# Values estimated by a neural network (not first-principles results)

[ML-RPBE] Mo₂As₃P(20-1) surface in No. 8: energy of nitrogen adsorption with the revised Perdew–Burke–Ernzerhof (RPBE) functional = 0.6 eV